According to ML-r2SCAN meta-GGA, BiSnTaO6 (space group No. 163) (calculated at 300 K) has a lattice thermal conductivity (c) of 1.84 W/(m K).
According to ML-r2SCAN meta-GGA, BAsO4 (space group No. 152) (calculated at 300 K) has a lattice thermal conductivity (c) of 17.3 W/(m K).
At the ML-r2SCAN meta-GGA level, KAg3Cd(CN)6 (space group No. 149) (calculated at 300 K) shows a lattice thermal conductivity (c) of 1.24 W/(m K).
According to ML-r2SCAN meta-GGA, SrPbHgO2Cl2 (space group Cm) (at 300 K) has a lattice thermal conductivity (c) of 1.13 W/(m K).
According to ML-r2SCAN+rVV10, PbAu2GeSe2Te2 (space group C2) (at 300 K) has a lattice thermal conductivity (c) of 0.51 W/(m K).
At the ML-r2SCAN meta-GGA level, RbTaTeO6 (space group No. 163) (calculated at 300 K) shows a lattice thermal conductivity (c) of 1.07 W/(m K).
According to ML-r2SCAN meta-GGA, C15H11NO2S (space group P63mc) (at 300 K) has a lattice thermal conductivity (c) of 1.59 W/(m K).
According to ML-r2SCAN meta-GGA, LiLu2AgO4 (space group P2/m) (at 300 K) has a lattice thermal conductivity (c) of 3.6 W/(m K).
At the ML-r2SCAN meta-GGA level, Y4ZrSi2O9F6 (space group No. 63) (calculated at 300 K) shows a lattice thermal conductivity (c) of 4.5 W/(m K).
At the ML-r2SCAN meta-GGA level, Sc2TiO5 (space group No. 36) (calculated at 300 K) shows a lattice thermal conductivity (c) of 8.7 W/(m K).
At the ML-r2SCAN+rVV10 level, Fr2Na15In3PtCl28 (space group No. 123) (calculated at 300 K) shows a lattice thermal conductivity (c) of 0.61 W/(m K).
According to ML-r2SCAN+U, MnSiO4 (space group I41md) (at 300 K) has a lattice thermal conductivity (c) of 50 W/(m K).
At the ML-r2SCAN+rVV10 level, Bi2WSe3S2 (space group P-3m1) (at 300 K) shows a lattice thermal conductivity (c) of 0.66 W/(m K).
At the ML-r2SCAN+rVV10 level, Mg4ZnSe5 (space group Cmc21) (at 300 K) shows a lattice thermal conductivity (c) of 11.5 W/(m K).
At the ML-r2SCAN meta-GGA level, Sr2Cd2Sb2O (space group No. 194) (calculated at 300 K) shows a lattice thermal conductivity (c) of 1.63 W/(m K).
According to ML-r2SCAN meta-GGA, podlesnoite (BaCa2(CO3)2F2) (calculated at 300 K) has a lattice thermal conductivity (c) of 2.12 W/(m K).